Surrogate-model predictions

With estimated r²SCAN+rVV10, we obtain for strontium fluoride (110) on a potassium sulfide (110) substrate a W_sep of 0.48 J m-2.